Nb₂Mo₅PN₇ (space group No. 1) was studied in ML-r2SCAN, quasi-harmonic to first order, where its r2SCAN-calculated average linear thermal expansivity at room temperature equals 4.8 ppm/K.
FRh₂Sb₂ (space group No. 74) was studied in ML-r2SCAN+rVV10, quasi-harmonic to first order, where its r2SCAN-calculated average linear thermal expansivity at room temperature equals 10.9 ppm/K.
LaFeO₃ (lanthanum ferrite) (space group No. 14) was studied in ML-r2SCAN+U, where its average linear thermal expansion coefficient at room temperature equals 9.0 ppm/K.
La₂Ta₉Sn₃Ru (space group No. 162) was studied in ML-DFT-r2SCAN, where its average linear thermal expansion coefficient at room temperature equals 7.1 ppm/K.